F8NaRe [P4/nmm, #129] was studied in ML-r2SCAN meta-GGA, where its effective mass of holes equals 16.9 mₑ.
monolayer SnS on a graphite electrode was studied in ML-r2SCAN+rVV10, where its rigid work of separation equals 0.31 J/m^2.